Surrogate-model predictions

* hexagonal La2O3 in P-3m1, Y_La-Cu_i pair: ML-predicted HSE06 pair binding energy at total charge -1 0.28 eV
* germanium, 1NN complex of As on the Ge sublattice with Li at an interstitial site: ML-HSE06 binding energy (positive if they attract) (between neutral defects) 0.05 eV
* bixbyite In2O3, Ta substituting for In and Ca at a site normally held by In side by side: surrogate HSE06 binding energy (positive if they attract) (between neutral defects) 2.98 eV
* wurtzite ZnO in P63mc, copper atom at an interstitial site beside a Sn_Zn substitution: ML-predicted HSE06 binding energy for Sn_Zn(+2) + Cu_i(+2) → Sn_Zn–Cu_i(+4) -1.78 eV
* α-quartz SiO2, B in place of one Si atom next to Se replacing an O atom: ML-predicted HSE06 fixed-charge binding energy for B_Si(0) + Se_O(+1) → B_Si–Se_O(+1) 3.31 eV
* alpha-SnO in P4/nmm, O vacancy immediately neighbouring B at a site normally held by Sn: ML-estimated HSE06 binding energy for B_Sn(+1) + v_O(0) → B_Sn–v_O(+1) 0.81 eV
* h-BN in P63/mmc, Mg_B-F_i complex: ML-predicted HSE06 binding energy (positive if they attract) (between neutral defects) 2.95 eV
* monoclinic HfO2, Be_Hf-Lu_Hf pair: estimated HSE06 energy lowering upon pairing, Be_Hf(0) + Lu_Hf(-1) → Be_Hf–Lu_Hf(-1) 0.8 eV
* cubic CdTe, As on Te's site next to Mo on Cd's site: ML-HSE06 E_B (neutral) 1.17 eV
* wurtzite GaN, V_N-V_N pair: surrogate HSE06 binding energy for E_F pinned at the valence band's top -1.73 eV
* Si2N2O in Cmc21, complex of O occupying one Si site and N occupying one O site at nearest-neighbour separation: ML-predicted HSE06 binding energy (positive if they attract) (N_O(-1) + O_Si(-4) → N_O–O_Si(-5)) -0.82 eV
* monoclinic ZrO2, nearest-neighbour configuration of one Sn atom in place of a host Zr atom and Sc at a site normally held by Zr: ML-predicted HSE06 binding energy with pair and constituents neutral 0.13 eV
* rhombohedral LaAlO3, Re in place of one La atom beside a P atom occupying a La site: ML-HSE06 binding energy (positive if they attract) (Fermi level at the valence band's top) -0.14 eV
* zinc-blende InP in F-43m, Al_In-Cu_In complex: ML-predicted HSE06 binding energy evaluated at the valence band's top 0.05 eV
* rutile SnO2, complex of S at an O site and Sb on the Sn site: surrogate HSE06 complex binding energy, S_O(+6) + Sb_Sn(+1) → S_O–Sb_Sn(+7) -1.46 eV
* alpha-Al2O3 in R-3c, Cd_Al substitutional defect directly beside one F atom in an interstitial position: ML-estimated HSE06 complex binding energy, Cd_Al(+1) + F_i(+1) → Cd_Al–F_i(+2) 0.12 eV
* diamond (C), first-neighbour pair formed by Ga on the C sublattice and the P-on-C substitution: ML-predicted HSE06 energy gain upon Ga_C(-1) + P_C(+1) → Ga_C–P_C(0) -0.34 eV
* alpha-quartz GeO2, Ca_Ge-N_O pair: ML-predicted HSE06 binding energy (positive if they attract) (Fermi level at the conduction band's bottom) -1.84 eV
* Hf0.5Zr0.5O2 in hafnia's polar orthorhombic form, with Hf and Zr in alternate (001) planes, extra, interstitial Be atom next to a N atom at an interstitial site: ML-predicted HSE06 binding energy of the +1 complex 1.04 eV
* rutile TiO2, C interstitial and the V_Ti defect side by side: ML-HSE06 association energy for v_Ti(-4) + C_i(+4) → v_Ti–C_i(0) 2.9 eV
* w-AlN, complex of a single Nb atom replacing Al and Mn at a site normally held by Al at nearest-neighbour separation: ML-estimated HSE06 binding energy (Fermi level at the conduction band's bottom) 0.22 eV
* 2H-WSe2, 1NN complex of the Ga-on-W substitution with a single C atom replacing Se: ML-estimated HSE06 binding energy for C_Se(0) + Ga_W(+1) → C_Se–Ga_W(+1) 0.54 eV
* β-Ga2O3, nearest-neighbor pair of substitutional S on the O sublattice and a P_O substitution: ML-predicted HSE06 binding energy (positive if they attract) (P_O(+3) + S_O(0) → P_O–S_O(+3)) 0.56 eV
* zinc-blende GaSb, Ni_Ga-O_Sb complex: ML-predicted HSE06 defect-pair binding energy for Ni_Ga(-1) + O_Sb(+1) → Ni_Ga–O_Sb(0) 0.61 eV
* rock-salt MgO, Ag on Mg's site next to Se on O's site: ML-estimated HSE06 pair binding energy for a Fermi level at the valence band's top 0.49 eV
* silicon, single Mn interstitial adjacent to the Na interstitial: surrogate HSE06 complex binding energy with E_F at mid-gap -0.05 eV
* bulk 2H-MoS2, single F atom replacing S in the first coordination shell of P occupying one Mo site: ML-HSE06 binding energy of the -1 complex 0.51 eV
* tetragonal strontium titanate, Ta incorporated on the Sr sublattice complexed with vanadium in an interstitial position: ML-estimated hybrid DFT (HSE06) binding energy (Fermi level at the host's own trapped hole's level, positive means attraction) 0.12 eV
* ceria (CeO2), Mg on the Ce sublattice directly beside the B_Ce substitutional defect: surrogate HSE06 complex binding energy, B_Ce(+1) + Mg_Ce(0) → B_Ce–Mg_Ce(+1) 1.23 eV
* zinc-blende AlAs in F-43m, Mo on Al's site next to interstitial As: surrogate HSE06 equilibrium binding energy at mid-gap 1.42 eV
* zinc-blende GaAs, missing arsenic atom paired with interstitial iron: estimated HSE06 binding energy (positive if they attract) (v_As(-1) + Fe_i(0) → v_As–Fe_i(-1)) 1.22 eV
* HfSiO4 in I41/amd, Cu atom at an interstitial site beside Mg on the Si site: ML-estimated HSE06 charge-conserving binding energy for Mg_Si(-2) + Cu_i(-1) → Mg_Si–Cu_i(-3) -0.16 eV